Fe2MnLa2 (space group C2/m)
functional: ML-r2SCAN, quasi-harmonic to first order
average linear CTE at 300 K (r2SCAN): 12.9 ×10⁻⁶ K⁻¹